# ML estimates

With ML-DFT (r2SCAN), we obtain for La4RuMn3 in Immm, orthorhombic a shear elastic modulus of 18 GPa. Calculations on the InxAl1−xP (x = 0.375)/Si interface (substrate: Ge(001)) with ML-HSE06 + SOC (remark: this method failed a lab check) yield a valence band offset Ev(In0.375Al0.625P) − Ev(Si) of -0.6 eV. With ML-DFT (r2SCAN), we obtain for Cs3InRe2N6 in Aem2, orthorhombic a high-frequency dielectric constant ε∞ (r2SCAN) of 4.5. Calculations on the (100) surface of MgSb2 in Pna21 with ML-DFT (r2SCAN) yield a valence band maximum below the vacuum level of 4.7 eV.